Machine-learning estimates, not calculations

formula	symmetry	system	method	result
α-Al₂O₃	No. 167	Fe–Zr complex (Fe_Al–Zr_Al)	estimated HSE06	pairing energy for Fe_Al⁺ + Zr_Al⁺ -> (Fe_Al–Zr_Al)²⁺ (positive if bound) -0.17 eV
HfO₂	No. 29	N–N complex (N_O–N_O)	ML-HSE06	pairing energy for N_O⁻ + N_O⁻ -> (N_O–N_O)²⁻ (positive if bound) -0.22 eV
4H-SiC	No. 186	Mn–Sb complex (Mn_Si–Sb_Si)	ML-estimated HSE06	pairing energy for Mn_Si⁻ + Sb_Si⁺ -> (Mn_Si–Sb_Si)⁰ (positive if bound) 0.48 eV
h-BN	P63/mmc	Zr on B's site next to interstitial F	ML-predicted HSE06	pairing energy for Zr_B⁺ + Fᵢ⁺ -> (Zr_B–Fᵢ)²⁺ (positive if bound) 0.32 eV
diamond-cubic Ge	Fd-3m	As on Ge's site next to H on Ge's site	estimated HSE06	pairing energy for As_Ge⁺ + H_Ge³⁻ -> (As_Ge–H_Ge)²⁻ (positive if bound) 0.86 eV
2H-MoS2	P63/mmc	Ga on Mo's site next to Mg on Mo's site	surrogate HSE06	pairing energy for Ga_Mo⁻ + Mg_Mo⁰ -> (Ga_Mo–Mg_Mo)⁻ (positive if bound) 0.85 eV
rutile SnO₂	-	Sc–Ta complex (Sc_Sn–Ta_Sn)	ML-estimated HSE06	pairing energy for Sc_Sn⁰ + Ta_Sn⁺ -> (Sc_Sn–Ta_Sn)⁺ (positive if bound) 0.37 eV
zinc blende Si₀.₅Ge₀.₅	-	Bi–H complex (Bi_Ge–Hᵢ), ordered alloy phase	ML-predicted HSE06	pairing energy for n-type limit, EF = Ec (positive if bound) 0.71 eV
c-Si	-	Pt–Sc complex (Pt_Si–Sc_Si)	ML-predicted HSE06	pairing energy for Pt_Si⁺ + Sc_Si⁻ -> (Pt_Si–Sc_Si)⁰ (positive if bound) 1.21 eV
wurtzite GaN	-	Mg–K complex (Mg_Ga–Kᵢ)	estimated HSE06	pairing energy for Mg_Ga⁻ + Kᵢ⁺ -> (Mg_Ga–Kᵢ)⁰ (positive if bound) 0.67 eV